Crystal; Space group; Case; Method; Result
BaPr2Sc2O7; I4/mmm, tetragonal; -; ML-r²SCAN; m_e* in the ab plane 0.59 m₀
KLi3B4Se8; R-3, rhombohedral; -; ML-r²SCAN; spacing of the two lowest CBs 0.05 eV
Na2La5S6; R-3m; -; ML-r2SCAN+rVV10; total DOS at the Fermi energy 0.394 per eV per atom
KCaH3; P4/nnc; -; ML-r²SCAN; r2SCAN band gap without spin-orbit coupling 3.70 eV
Ca7V(O2)8; I4mm, tetragonal; -; ML-PBE0; net magnetization 0.002 Bohr magnetons per atom
Ni3P2O8; P-3m1, trigonal; -; ML-r2SCAN+rVV10; spacing of the two lowest CBs 0.09 eV
YBiOTe2; P4/nmm; at 300 K; ML-r2SCAN+rVV10; lattice thermal conductivity at a crystallite size of 100 nm 2.21 W/m-K
CaRu6As4; P-6m2, hexagonal; -; ML-r²SCAN; universal anisotropic index 0.079